Surrogate-model predictions

When R-3m CdCl2(0001) on P-3m1 Sm2O2S(0001) is calculated with surrogate r2SCAN+rVV10, the work of interfacial separation is 0.5 J m⁻².